formula & space group & system & method & tunnelling percent of conductivity \\
\hline
ZnAs$_2$O$_4$ & #10 & 300 K & ML-r2SCAN meta-GGA & 10 \\
SnSrSiO$_5$ & #15 & 300 K & ML-r2SCAN meta-GGA & 14 \\
VKCsS$_3$ & #12 & 300 K & ML-r2SCAN+rVV10 & 14 \\
Be$_2$BaTeO$_6$ & #14 & 300 K & ML-r2SCAN+U & 11 \\
Sn$_3$SrTe$_4$ & #65 & 300 K & ML-r2SCAN+rVV10 & 18 \\
RhScY$_2$O$_6$ & #14 & 300 K & ML-r2SCAN meta-GGA & 9 \\
TmAgF6 & R-3 & at 300 K & ML-r2SCAN meta-GGA & 9 \\
W$_6$Mo$_3$Bi$_2$Fe$_4$O$_{36}$ & #15 & 300 K & ML-r2SCAN meta-GGA & 48 \\
TaTiAlO$_6$ & #2 & 300 K & ML-r2SCAN meta-GGA & 9 \\
InScHgS$_4$ & #14 & 300 K & ML-r2SCAN meta-GGA & 21 \\
Ca$_4$BaIN$_3$ & #48 & 300 K & ML-r2SCAN+rVV10 & 18 \\
Be$_5$SeS$_4$ & #13 & 300 K & ML-r2SCAN meta-GGA & 1 \\
KMg4Ga4As2P5 & P4/mmm & at 300 K & ML-r2SCAN meta-GGA & 6 \\
ScOBr & #59 & 300 K & ML-r2SCAN+rVV10 & 2 \\
AgScZrSe4 & Imma & at 300 K & ML-r2SCAN meta-GGA & 11 \\
MgK$_2$SiTe$_4$ & #121 & 300 K & ML-r2SCAN+rVV10 & 6 \\
Na2TaNbO6 & P21 & at 300 K & ML-r2SCAN meta-GGA & 25 \\
PmP$_2$O$_6$Br & #139 & 300 K & ML-r2SCAN meta-GGA & 12 \\
AgMgN & #12 & 300 K & ML-r2SCAN+rVV10 & 3 \\
Ti$_3$Mg$_2$BaSe$_3$O$_{18}$ & #8 & 300 K & ML-r2SCAN meta-GGA & 20 \\
SrAuF$_6$ & #2 & 300 K & ML-r2SCAN+rVV10 & 13 \\
Sc$_2$CaBeF$_{10}$ & #139 & 300 K & ML-r2SCAN meta-GGA & 27 \\
NbLaBaO$_5$ & #143 & 300 K & ML-r2SCAN meta-GGA & 29 \\
As$_2$NiO$_6$ & #2 & 300 K & ML-r2SCAN+U & 2 \\
CaSrO$_2$ & #152 & 300 K & ML-r2SCAN+U & 12 \\
HgS2O6Br2 & P3m1 & at 300 K & ML-r2SCAN+rVV10 & 28 \\
ZnHgSe$_2$ & #115 & 300 K & ML-r2SCAN meta-GGA & 7 \\
RbCa$_2$BO$_3$Br$_2$ & #155 & 300 K & ML-r2SCAN meta-GGA & 16 \\
FeY$_6$Ge$_2$S$_{14}$ & #143 & 300 K & ML-r2SCAN meta-GGA & 30 \\
TaCrBa$_2$S$_6$ & #225 & 300 K & ML-r2SCAN+U & 6 \\
Cs7Mo3O13 & P-1 & at 300 K & ML-r2SCAN+rVV10 & 47 \\
NiGe2N4H2 & Pnnm & at 300 K & ML-r2SCAN meta-GGA & 1 \\